Estimated by a model fitted to DFT

formula; symmetry; system; theory; result
bixbyite In2O3; Ia-3; nitrogen substituting for oxygen beside boron substituting for indium; ML-predicted HSE06; pair binding energy (B_In(0) + N_O(+1) → B_In–N_O(+1)) 1.27 eV
β-Si3N4; -; Sn_Si-Li_i complex; surrogate HSE06; binding energy of the -3 complex 0.22 eV
diamond cubic Si; Fd-3m; As at a site normally held by Si in the first coordination shell of Pd substituting for Si; ML-predicted HSE06; binding energy evaluated at mid-gap 0.49 eV
2H-MoS2; P63/mmc; Be on the Mo site paired with O at a S site; ML-predicted HSE06; neutral-state association energy 0.42 eV
β-Ga2O3; -; Be_i defect with the Cl-on-O substitution as its nearest neighbour; estimated HSE06; binding energy associated with Cl_O(+1) + Be_i(+2) → Cl_O–Be_i(+3) -0.77 eV
tetragonal SrTiO3; -; Si on Sr's site next to interstitial N; estimated HSE06; binding energy of the +5 complex 1.19 eV
polar orthorhombic HfO2; Pca21; Ba atom occupying a Hf site next to Cu in place of one Hf atom; estimated HSE06; binding energy evaluated at the host's own trapped hole's level 0.99 eV
zircon, ZrSiO4; -; one C atom in an interstitial position next to Mo at a site normally held by Zr; ML-estimated HSE06; energy lowering upon pairing, Mo_Zr(0) + C_i(0) → Mo_Zr–C_i(0) 1.41 eV
zinc-blende GaAs; -; Be_Ga-C_i complex; estimated HSE06; binding energy (positive if they attract) (between neutral defects) 1.22 eV
bulk hexagonal BN; -; complex of an indium atom occupying a boron site and sulfur on the nitrogen site; ML-predicted HSE06; neutral binding energy 1.75 eV
diamond-cubic Ge; Fd-3m; interstitial Na beside an extra, interstitial Cr atom; ML-HSE06; charge-conserving binding energy for Cr_i(+1) + Na_i(+1) → Cr_i–Na_i(+2) 0 eV
zircon-type HfSiO4; -; Cu_Si-Sn_Si pair; ML-predicted HSE06; binding energy associated with Cu_Si(+1) + Sn_Si(0) → Cu_Si–Sn_Si(+1) 0.18 eV